Surrogate-model predictions

Si, sodium-sodium pair (Na_i–Na_i) by ML-estimated DFT-HSE06 -> binding energy Eb (neutral defects, positive means attraction) -0.03 eV
hexagonal GeO2, germanium-potassium pair (Ge_O–K_Ge) by estimated DFT-HSE06 -> binding energy Eb ((Ge_O–K_Ge) (q = -1) formed from Ge_O (q = 0) + K_Ge (q = -1), positive means attraction) 5.54 eV